Estimated by a model fitted to DFT

When Mo on Hf's site next to a vacancy of O in monoclinic HfO2 in P21/c is calculated with ML-predicted HSE06 (remark: shallow levels aren't counted), the (2−/3−) charge transition level above the VBM is 5.27 eV.
We ran surrogate HSE06 on a missing C atom adjacent to vanadium at the C position in 4H-SiC in P6₃mc (remark: shallow levels aren't counted) and found that its (2+/+) charge transition level above the VBM is 1.01 eV.
When Y on La's site next to a vacancy of La in rhombohedral LaAlO3 in R-3c is calculated with ML-HSE06 (remark: shallow levels aren't counted), the (+/0) charge transition level above the VBM is 0.33 eV.
When the Liᵢ-Cᵢ complex in β-Ga₂O₃ in C2/m is calculated with estimated HSE06 (remark: shallow levels aren't counted), the (2+/+) charge transition level above the VBM is 2.76 eV.
We ran ML-estimated HSE06 on the Zn_Si-S_O complex in α-quartz SiO₂ (remark: shallow levels aren't counted) and found that its (−/2−) charge transition level above the VBM is 4.3 eV.
When the Bi_C-Al_C complex in C in Fd3̄m is calculated with ML-estimated HSE06 (remark: shallow levels aren't counted), the (2+/+) charge transition level above the VBM is 1.24 eV.
We ran estimated HSE06 on the v_Zr-S_O complex in monoclinic ZrO₂ (remark: shallow levels aren't counted) and found that its (2−/4−) charge transition level above the VBM is 3.21 eV.
We ran ML-HSE06 on the Niᵢ-Cu_Si complex in diamond cubic Si (remark: shallow levels aren't counted) and found that its (0/−) charge transition level above the VBM is 0.5 eV.
When Se on O's site next to a vacancy of Ge in α-quartz GeO2 in P3121 is calculated with ML-HSE06 (remark: shallow levels aren't counted), the (−/2−) charge transition level above the VBM is 4.32 eV.